Estimates, from a fitted model

# ML-estimated formation enthalpy per atom [eV/atom]; ML-estimated modulus of elasticity [gigapascals]
Fe1.192Cr1.788O4 (Fd-3m) | -2.1 171
InPb | -0.04 23.3
RhNF8 | -1.2 20.8
CaS2O7 | -2.0 34.3
Y2C3N6 | -0.8 97
Cu2C2S5 | -0.02 35.8
Tb2Se2S | -2.2 86
lanthanum silicide La3Si | -0.49 61
lanthanum manganese nitride La2MnN3 | -1.4 185
Pr2NBr3 | -2.1 50
Nb2N0.83O0.17 | -1.0 307
Sr2Yb2Al6Ag7 intermetallic | -0.31 79
Na3SbO8 | -1.2 61
Ag8GeO6 | -0.51 45.3
silver oxide AgO3 | 0.13 46.5
gadolinium manganese cobalt oxide GdMn0.8Co0.2O2.968 | -2.9 174
dysprosium ruthenium oxide Dy2Ru2O7 | -2.5 222
Te2O3 | -1.0 65
Cs2HoCl5 | -2.5 20.3
Os3Sb14 | -0.09 125
rubidium phosphide Rb3P | -0.34 14.0
Cl2Ge | -0.9 22.8
Tl2Cs2H2O5 | -1.1 33.6
MnSn intermetallic | -0.09 107
PbNi2O4 | -1.2 138
europium platinum fluoride EuPtF6 (No. 148) | -2.7 36.8
potassium cadmium bromide KCdBr3 | -1.5 24.4
OsAs4 | -0.25 216
CdS0.77Te0.23 | -0.70 46.1
LuCdCu4Ir2Ge6 | -0.31 148
ZrFe0.11Co1.89 intermetallic | -0.34 189
As0.1Sb0.9Re5O17 | -1.6 134